Estimated by a model fitted to DFT

monoclinic HfO2, Fe_i defect and Na substituting for Hf side by side by surrogate HSE06 (remark: shallow levels aren't counted) → ε(0/-1) above the valence band maximum 2.74 eV
zircon-type HfSiO4, Sc_Si substitutional defect with a single Sr atom replacing Hf as its nearest neighbour by surrogate HSE06 (remark: shallow levels aren't counted) → E(-2/-3) − E_VBM 1.79 eV
wurtzite AlN (P63mc), Mo_Al-Ni_Al pair by estimated HSE06 (remark: shallow levels aren't counted) → (0/-1) level measured from the valence band maximum 3.78 eV
hexagonal La2O3, complex of I on the O sublattice and C occupying one La site at nearest-neighbour separation by estimated HSE06 (remark: shallow levels aren't counted) → transition level above valence band (+6/+4) 0.48 eV
α-Al2O3, nearest-neighbour pair of La substituting for Al and one Li atom in place of a host Al atom by estimated HSE06 (remark: shallow levels aren't counted) → (+2/+1) level measured from the valence band maximum 0.29 eV
orthorhombic Si2N2O, P on Si's site next to Ta on Si's site by surrogate HSE06 (remark: shallow levels aren't counted) → ε(-2/-4) referenced to the valence band edge 6.46 eV
bixbyite Y2O3, Mn atom occupying an Y site next to Te replacing an O atom by surrogate HSE06 (remark: shallow levels aren't counted) → thermodynamic charge transition level (+1/0) from the valence band 1.92 eV
monoclinic Ga₂O₃, pair made of the vanadium interstitial and lithium on the gallium site by ML-hybrid DFT (HSE06) (remark: shallow levels aren't counted) → transition level ε(0/−) measured from the VBM 4.08 eV
c-BN, single Be interstitial directly beside the O_N substitutional defect by ML-predicted HSE06 (remark: shallow levels aren't counted) → ε(+1/0) − E_V 5.18 eV
rutile SnO2 (P42/mnm), Cr_i defect and a single Si atom replacing Sn on neighbouring sites by ML-HSE06 (remark: shallow levels aren't counted) → location of ε(+2/+1) above the valence band edge 2.45 eV
rutile TiO2, Cl on the O site paired with Mg at a Ti site by ML-HSE06 (remark: shallow levels aren't counted) → energy of the +3/+1 transition above the valence band top 0.47 eV
zinc-blende InP, Nb on the In sublattice directly beside substitutional Be on the In site by ML-HSE06 (remark: shallow levels aren't counted) → energy of the +1/0 transition above the valence band top 1.01 eV